Output of a DFT surrogate for known or invented materials (not simulated directly)

When Fm-3m KBr(110) on P3121 Te(10-10) is calculated with ML-r2SCAN+rVV10 (remark: this method failed a lab check), the work of separation is 0.23 J/m².

When the ZnTe0.25Se0.75/Hg0.125Zn0.125Mg0.75S interface, pseudomorphic on GaAs0.1875P0.8125(110) is calculated with ML-HSE06+SOC (remark: this method failed a lab check), the hole barrier from the first layer into the second is 1.66 eV.

We ran ML-r2SCAN+rVV10 with HSE06 band edges on Nb3Si2 (100) [P4/mbm] on top of lanthanum copper oxysulfide (101) [P4/nmm] (remark: this method failed a lab check) and found that its electron barrier is 1.16 eV.

We ran ML-r2SCAN meta-GGA on a-Si–Y–Ti–O–N (18.9 at.% Si, 17 at.% Y, 1.9 at.% Ti, 52.9 at.% O and 9.3 at.% N) (remark: a learned potential made the glass) and found that its formation energy is -3.04 eV/atom.